Ni2Al2Be2ScZr (space group Pmm2, no. 25) was studied in ML-r2SCAN, where its bulk resistivity at room temperature equals 29.2 uOhm cm.
Within ML-r2SCAN, Ta2IrIn3 (space group P63/mmc) is found to have a bulk resistivity at room temperature of 69 uOhm cm.
Within ML-r2SCAN, RuIr7Zn8Ca16 (space group P6/mmm, no. 191) is found to have a bulk resistivity at room temperature of 59 uOhm cm.
Within ML-r2SCAN, BaHfZn3Cu5 (space group P21/m) is found to have a bulk resistivity at room temperature of 39.3 uOhm cm.
LaZrInSbRh4 (space group Pm, no. 6) was studied in ML-PBEsol + spin-orbit coupling, where its bulk resistivity at room temperature equals 53 uOhm cm.
Nd8Y4Si18Ir21 (space group Im-3m, no. 229) was studied in ML-r2SCAN, where its bulk resistivity at room temperature equals 49 uOhm cm.
TaN2 (space group P6/mmm) was studied in ML-PBEsol, where its bulk resistivity at room temperature equals 30.8 uOhm cm.
Within ML-r2SCAN, ThTiN2 (space group R-3m, no. 166) is found to have a bulk resistivity at room temperature of 28.5 uOhm cm.
Cu3YGe2 (space group P4/mmm, no. 123) was studied in ML-PBEsol, where its bulk resistivity at room temperature equals 15.2 uOhm cm.
RhTc8Ge (space group Amm2, no. 38) was studied in ML-r2SCAN, where its bulk resistivity at room temperature equals 43.2 uOhm cm.
Within ML-r2SCAN, LaSn3As3Pd3 (space group I4mm, no. 107) is found to have a bulk resistivity at room temperature of 49 uOhm cm.
Nb4Si4Ni3Rh (space group Pnma, no. 62) was studied in ML-r2SCAN, where its bulk resistivity at room temperature equals 75 uOhm cm.
Ir3Sn7Sr2 (space group P2/m, no. 10) was studied in ML-r2SCAN, where its bulk resistivity at room temperature equals 52 uOhm cm.
Within ML-r2SCAN, Mn4N3 (space group P4/nmm, no. 129) is found to have a bulk resistivity at room temperature of 57 uOhm cm.
IrPd2 (space group I4/mmm, no. 139) was studied in ML-PBEsol, where its bulk resistivity at room temperature equals 9.7 uOhm cm.
RuCaSi2 (space group P21/m, no. 11) was studied in ML-r2SCAN, where its bulk resistivity at room temperature equals 35.1 uOhm cm.